Surrogate-model predictions for materials that may not exist

With ML-r2SCAN meta-GGA, we obtain for Ba10Ra3Ta2Te3O27 (P-1) (remark: without LO-TO splitting) an ω_max(Γ) of 774 cm-1.
Calculations on CdInSbTe (R3m) with ML-r2SCAN+rVV10 (remark: without LO-TO splitting) yield an ω_max(Γ) of 178 cm-1.